{"formula": "W₅Y₆La₄O₃₀", "sg": "P2₁/c, #14", "xc": "ML-r2SCAN, quasi-harmonic to first order", "r2SCAN-calculated average linear thermal expansivity at T = 300 K [ppm/°C]": 8.0}
{"formula": "La₂MgBaO₂F₆", "sg": "R3m, #160", "xc": "ML-r2SCAN, quasi-harmonic to first order", "r2SCAN-calculated average linear thermal expansivity at T = 300 K [ppm/°C]": 17.0}
{"formula": "Sn₂InZr₅", "sg": "I4/mcm, #140", "xc": "ML-r²SCAN", "orientation-averaged linear expansion coefficient α(300 K) [ppm/°C]": 8.6}
{"formula": "RuIr₆Cr₂Zn₂₇", "sg": "Cm, #8", "xc": "ML-r2SCAN, quasi-harmonic to first order", "r2SCAN-calculated average linear thermal expansivity at T = 300 K [ppm/°C]": 14.0}
{"formula": "Ag₂NiEr", "sg": "Immm, #71", "xc": "ML-r2SCAN, quasi-harmonic to first order", "r2SCAN-calculated average linear thermal expansivity at T = 300 K [ppm/°C]": 15.3}
{"formula": "Sc₂ZnS₄", "sg": "Fd3̄m, #227", "xc": "ML-r2SCAN, quasi-harmonic to first order", "r2SCAN-calculated average linear thermal expansivity at T = 300 K [ppm/°C]": 8.6}
{"formula": "MgNi3", "sg": "Imm2", "xc": "ML-r2SCAN, quasi-harmonic to first order", "r2SCAN-calculated average linear thermal expansivity at T = 300 K [ppm/°C]": 12.7}
{"formula": "Zr₂CaO₅", "sg": "Pmmn, #59", "xc": "ML-r2SCAN+U", "orientation-averaged linear expansion coefficient α(300 K) [ppm/°C]": 8.9}
{"formula": "MoV₁₅C₈", "sg": "Cm, #8", "xc": "ML-r2SCAN, quasi-harmonic to first order", "r2SCAN-calculated average linear thermal expansivity at T = 300 K [ppm/°C]": 5.0}
{"formula": "Mg₃Se", "sg": "P6₃/mmc, #194", "xc": "ML-r2SCAN, quasi-harmonic to first order", "r2SCAN-calculated average linear thermal expansivity at T = 300 K [ppm/°C]": 21.4}
{"formula": "Au2Al", "sg": "Pnnm", "xc": "ML-r2SCAN, quasi-harmonic to first order", "r2SCAN-calculated average linear thermal expansivity at T = 300 K [ppm/°C]": 16.1}
{"formula": "Ba3Al10GeO20", "sg": "C2/m", "xc": "ML-r2SCAN, quasi-harmonic to first order", "r2SCAN-calculated average linear thermal expansivity at T = 300 K [ppm/°C]": 5.4}
{"formula": "AlZr₂Sc₅C₆O₂", "sg": "Amm2, #38", "xc": "ML-r2SCAN, quasi-harmonic to first order", "r2SCAN-calculated average linear thermal expansivity at T = 300 K [ppm/°C]": 7.3}
{"formula": "NbHf₂C", "sg": "R3̄m, #166", "xc": "ML-r2SCAN, quasi-harmonic to first order", "r2SCAN-calculated average linear thermal expansivity at T = 300 K [ppm/°C]": 6.0}
{"formula": "AcPO₄", "sg": "P2₁/c, #14", "xc": "ML-r²SCAN", "orientation-averaged linear expansion coefficient α(300 K) [ppm/°C]": 8.3}
{"formula": "Ga₃ScN₄", "sg": "Cm, #8", "xc": "ML-r²SCAN", "orientation-averaged linear expansion coefficient α(300 K) [ppm/°C]": 3.7}